Within ML-r²SCAN, SrGa2Te2O2 (P4/nbm) (at 300 K) is found to have a lattice thermal conductivity in 100 nm grains of 1.9 W/(m K). SrSm2MnO5 (Pna21) (at 300 K) was studied in ML-r²SCAN+U, where its lattice thermal conductivity in 100 nm grains equals 1.6 W/(m K).